Ba5ZrCu4Te11Se12 [Imm2] / ML-r2SCAN+rVV10 / incompressibility: 34.8 GPa
V2Cu5Bi4B6O26 [P4bm, No. 100], O-site vacancy (v_O) / ML-HSE06 (remark: further charges may be stable) / charge-state transition level (+1/0) referenced to the VBM: 1.59 eV
ZnCdSe (50% Zn)–GaAsSb (75% Sb) heterointerface, coherently strained to (001)-oriented InP / ML-HSE06 with spin–orbit coupling (remark: this method failed a lab check) / valence-band offset (first layer minus the second layer): -1.49 eV
CsKSe [Pnma, No. 62], substitutional Rb on the Cs site (RbCs), at the defect's most favorable μ limit / ML-r2SCAN+rVV10 with HSE06 band edges (remark: further charges may be stable) / formation energy with the Fermi level at midgap: 0.08 eV
Ba3SrPd2 [C2/m, No. 12] / ML-r2SCAN+rVV10 / ΔHf: -0.40 eV/atom
HfN(100)–ML MoSe2 interface / ML-r2SCAN+rVV10 / unrelaxed work of adhesion: 1.35 J m⁻²
Cu6Hg3As4S12 [R3], Si on As's site / ML-HSE06 (remark: further charges may be stable) / charge-state transition level (0/-1) referenced to the VBM: 0.13 eV
Ca3Te2O9 [P63/mmc, No. 194] / ML-r²SCAN / ε_elec from r2SCAN: 3.32
R3m Sb2TeSe2(0001) on Pnma SnS(100) / ML-r2SCAN+rVV10 with HSE06 band edges / valence-band offset (film minus the substrate): -0.26 eV
Zr3Ti on amorphous ZrO2 / ML-r²SCAN (remark: a learned potential made the glass; this method failed a lab check) / eWF: 3.72 eV
Sr8GaRh7F40 [P-1, No. 2] / ML-HSE06 / predicted electronic band gap: 2.92 eV
Sn2Ir2S7 [Fd-3m, No. 227], neutral S-site vacancy (VS), μ_S at the S-rich limit / ML-r²SCAN / formation enthalpy: 1.63 eV
Sc8OsIr2 [C2/m], (20-1) surface / ML-r²SCAN / γ_surf: 1.36 J m⁻²
SiO2/HfO2 (amorphous, oxide dipole layer with Cs/Ta = 50/50) / ML-r²SCAN (remark: a learned potential made the glass; this method failed a lab check; the HfO2 is largely crystalline) / ΔVth: -1.194 V
Zn2Sn2Sb3As [C2], Te on Sb's site / an ML model of the study of a defect (r2SCAN+rVV10, against HSE06's band edges) (remark: further charges may be stable) / energy of formation of the defect with the Fermi energy at the gap centre, in the growth limit that favours it: 0.68 eV
Sc2Co3Pt3 [R-3m] / ML-r²SCAN / plasma energy ħω_p: 3.25 eV
Be4Ge3CN8 [P1, No. 1] / ML-r²SCAN / incompressibility: 214 GPa
amorphous silicon boron oxynitride (B/(Si+B) = 0.14, N/(N+O) = 0.11) / ML-r²SCAN (remark: a learned potential made the glass) / static dielectric constant: 4.05
ZnHfCl6 (0001) surface [P-31c, No. 163] / ML-r2SCAN+rVV10 / VBM depth below vacuum: 8.22 eV
AgGa5S8 [P-42m] / ML-r²SCAN / ΔHf: -0.74 eV/atom
HgLa6Te5 [C2/m], (60-1) surface / ML-RPBE / adsorption energy of atomic nitrogen at the GGA-RPBE level: -0.61 eV
Cmcm TiSi2(021) on P3121 BaZnO2(01-12) / ML-r2SCAN+rVV10 with HSE06 band edges (remark: this method failed a lab check) / n-type Schottky barrier height: 0.92 eV
Ba2Zn4AlGe3 [P-4m2, No. 115] / ML-r²SCAN / ΔHf: -0.40 eV/atom
In0.8125Ga0.1875As0.625P0.375–CdS heterointerface, coherently strained to (110)-oriented InP / ML-HSE06 with spin–orbit coupling (remark: this method failed a lab check) / valence-band offset (first layer minus the second layer): 1.29 eV